Estimated by a model fitted to DFT

{"formula": "SiGe, ordered as zinc blende (the real alloy is random)", "case": "N_Ge substitutional defect directly beside Cu substituting for Ge", "xc": "estimated HSE06", "fixed-charge binding energy (q = -2) [eV]": 0.79}
{"formula": "β-Si3N4", "case": "complex of La substituting for Si and Ge substituting for Si at nearest-neighbour separation", "xc": "ML-estimated HSE06", "binding energy (positive if they attract) (Ge_Si(-2) + La_Si(-1) + e⁻ → Ge_Si–La_Si(-4)) [eV]": -1.43}
{"formula": "zinc-blende InP", "case": "C_In substitutional defect next to the O_P substitutional defect", "xc": "ML-estimated HSE06", "complex binding energy for total charge +1 [eV]": 1.13}
{"formula": "wurtzite AlN", "sg": "P63mc", "case": "C_N-Fe_Al complex", "xc": "ML-HSE06", "binding energy (positive if they attract) (C_N(-1) + Fe_Al(0) → C_N–Fe_Al(-1)) [eV]": 0.36}
{"formula": "monoclinic HfO2", "case": "Se substituting for O next to Zr replacing a Hf atom", "xc": "estimated HSE06", "association energy for Se_O(0) + Zr_Hf(-1) → Se_O–Zr_Hf(-1) [eV]": 0.3}
{"formula": "SiC", "sg": "F-43m", "case": "Re_Si with a neighbouring V_Si, q = +2, 3C", "xc": "ML-estimated r2SCAN", "kinetic barrier to long-range diffusion [eV]": 5.32}
{"formula": "YOF", "sg": "R-3m", "case": "Pd in interstitial configuration [0], rhombohedral", "xc": "estimated r2SCAN", "migration energy [eV]": 1.3}
{"formula": "GaP", "sg": "F-43m", "case": "N_i, q = +1, zinc-blende", "xc": "surrogate HSE06", "migration barrier [eV]": 1.54}
{"formula": "bixbyite In2O3", "sg": "Ia-3", "case": "Sb_In-Te_O pair", "xc": "ML-estimated HSE06", "remark": "shallow levels aren't counted", "+8/+6 transition level relative to the CBM (downward) [eV]": 2.36}
{"formula": "monoclinic ZrO2", "case": "single Li interstitial with a single La atom replacing Zr as its nearest neighbour", "xc": "ML-HSE06", "pair binding energy (La_Zr(+1) + Li_i(+1) → La_Zr–Li_i(+2)) [eV]": 0.12}
{"formula": "silicon", "case": "Pd on Si's site next to interstitial Li", "xc": "ML-estimated HSE06", "remark": "shallow levels aren't counted", "ε(+1/0) above the valence band maximum [eV]": 0.49}
{"formula": "wurtzite GaN", "case": "C in place of one Ga atom next to Si in place of one N atom", "xc": "ML-HSE06", "binding energy (positive if they attract) (C_Ga(+2) + Si_N(+1) → C_Ga–Si_N(+3)) [eV]": 2.4}
{"formula": "diamond", "case": "substitutional Al on the C sublattice paired with an O_i interstitial", "xc": "ML-predicted HSE06", "binding energy (attraction positive) for Al_C(0) + O_i(0) → Al_C–O_i(0) [eV]": 2.07}
{"formula": "beta-Ga2O3", "sg": "C2/m", "case": "Ni substituting for Ga in the first coordination shell of substitutional N on the O site", "xc": "surrogate HSE06", "remark": "shallow levels aren't counted", "thermodynamic 0/-1 level above the valence band [eV]": 2.32}
{"formula": "hexagonal La2O3", "case": "As_O-Sr_La complex", "xc": "ML-estimated HSE06", "energy gain upon As_O(+3) + Sr_La(-1) → As_O–Sr_La(+2) [eV]": 0.85}
{"formula": "2H-WSe2", "case": "nearest-neighbour configuration of one C atom in place of a host Se atom and Mo at a site normally held by W", "xc": "ML-HSE06", "binding energy (positive if they attract) (C_Se(-2) + Mo_W(0) → C_Se–Mo_W(-2)) [eV]": -0.16}
{"formula": "HfZrO4", "sg": "Pc", "case": "O atom at an interstitial site beside substitutional Ga on the Hf sublattice, an ordered alloy", "xc": "ML-HSE06", "binding energy for E_F pinned at the host's own trapped hole's level [eV]": 0.74}
{"formula": "WS2", "sg": "P63/mmc", "case": "Pd migration by the interstitial mechanism, bulk 2H, charge 0", "xc": "ML-predicted r2SCAN", "migration barrier [eV]": 0.95}
{"formula": "tetragonal rutile SnO2", "case": "C on Sn's site next to K on Sn's site", "xc": "ML-predicted HSE06", "remark": "shallow levels aren't counted", "-2/-3 level, VBM-referenced [eV]": 1.98}
{"formula": "GaSb", "case": "P in interstitial configuration, q = 0, zinc-blende", "xc": "surrogate r2SCAN", "activation energy for migration [eV]": 0.48}
{"formula": "bulk hexagonal BN", "case": "F_i interstitial beside an I_N substitution", "xc": "surrogate HSE06", "binding energy of the neutral pair [eV]": 4.71}
{"formula": "sapphire (Al2O3)", "case": "substitutional Mo on the Al site paired with the Mo_Al substitutional defect at nearest-neighbour distance", "xc": "surrogate HSE06", "binding energy with the Fermi level at mid-gap [eV]": 0.34}
{"formula": "Si2N2O", "case": "interstitially diffusing Mn in charge state +2, orthorhombic", "xc": "ML-predicted r2SCAN", "long-range migration barrier [eV]": 0.5}
{"formula": "2H-MoS2", "sg": "P63/mmc", "case": "Ta on the Mo site beside I on the S site", "xc": "ML-predicted HSE06", "binding energy at E_F = the conduction band's bottom [eV]": 0.55}